According to ML-r2SCAN+rVV10, La6Zr2Ge2AsS4 in C2/m has an estimated VBM–CBM gap of 0.00 eV.